Estimated by a model fitted to DFT

{"formula": "Fm-3m NbC(100) on I-4 Zr3Te(100)", "xc": "ML-predicted r2SCAN+rVV10", "work of interfacial separation [J/m2]": 2.46}
{"formula": "film of orthorhombic Rh₂O₃(010) on rhombohedral NdAlO₃(112̄0)", "xc": "ML-predicted r2SCAN+rVV10", "work of interfacial separation [J/m2]": 2.45}
{"formula": "Li(110) on TiSi2(010) (C54 structure)", "xc": "ML-predicted r2SCAN+rVV10", "remark": "this method has passed no lab check, and failed one on pairs that react", "work of separation (WoS) [J/m2]": 1.84}
{"formula": "film of hexagonal Y₅Ge₃(0001) on AlB2-type ThNi₂(0001)", "xc": "ML-predicted r2SCAN+rVV10", "work of interfacial separation [J/m2]": 3.28}
{"formula": "W(110) on Si2N2O(010) (sinoite structure)", "xc": "ML-predicted r2SCAN+rVV10", "remark": "this method failed its lab check", "work of separation (WoS) [J/m2]": 2.66}
{"formula": "film of rutile IrO₂(101) on hexagonal Ti(101̄1)", "xc": "ML-predicted r2SCAN+rVV10", "work of interfacial separation [J/m2]": 6.87}
{"formula": "film of cubic CdF₂(110) on orthorhombic RuAs₂(010)", "xc": "ML-predicted r2SCAN+rVV10", "work of interfacial separation [J/m2]": 0.79}
{"formula": "film of tetragonal MoSi₂(101) on cubic Nb₃Sn(110)", "xc": "ML-predicted r2SCAN+rVV10", "work of interfacial separation [J/m2]": 5.02}